Estimates from a network trained on simulations for materials that may not exist

[ML-r2SCAN] Li (P6/mmm), dilute Co impurity: enthalpy of solution from the pure element = 0.8 eV
[ML-HSE06] Ba₂SiSe₄ (Pnma): predicted band gap Eg = 3.1 eV
[ML-HSE06] BaSiI (Immm): predicted band gap Eg = 0.3 eV
[ML-r2SCAN] RbH₂PO₄ (Fdd2): static k value = 5.6
[an ML model of a dielectric-dependent hybrid + SOC] β-Al0.25Ga1.75O3/β-Al1.25In0.25Ga0.5O3 on β-LaGaO3(010) (remark: this method failed a lab check): CBM of β-Al₁.₂₅In₀.₂₅Ga₀.₅O₃ relative to β-Al₀.₂₅Ga₁.₇₅O₃ = 0.5 eV
[ML-HSE06 + SOC] ZnSe/ZnSe0.8125Te0.1875 on GaAs0.4375P0.5625(001) (remark: this method failed a lab check): CBM of ZnSe₀.₈₁₂₅Te₀.₁₈₇₅ relative to ZnSe = 0.1 eV
[ML-r2SCAN] zinc silicide (Zn₃Si) (I4/mcm): direction-averaged coefficient of linear thermal expansion (CLTE) at 300 K = 23 ppm/K
[ML-r2SCAN] Ti₂La₂RaSi₂N₈ (Pca2₁), temperature: 300: average lattice thermal conductivity κL at 300 K without isotope scattering (Boltzmann transport equation, r2SCAN) = 2.6 W/(m·K)